Formula & Space group & System & Functional & Remark & Result \\
\hline
vanadium disilicide (0001)/ruthenium(0001) interface & - & - & ML-r2SCAN+rVV10 & this method failed a lab check & work of interfacial separation per unit area 5.12 J/m² \\
Be$_{2}$Sn$_{2}$As$_{3}$P & C2, monoclinic & V$_\text{Be}^{0}$, Be-rich & ML-r²SCAN & - & formation energy E$_{f}$ 2.81 eV \\
SiO$_{2}$/HfO$_{2}$ (amorphous, dipole layer: Nd oxide) & - & - & ML-r²SCAN & a learned potential made the glass; this method failed a lab check; the HfO2 is largely crystalline & ΔV$_{T}$ -0.574 V \\
Y3WSe2 & C2/m & (131) surface & ML-r²SCAN & - & work function Φ 3.13 eV \\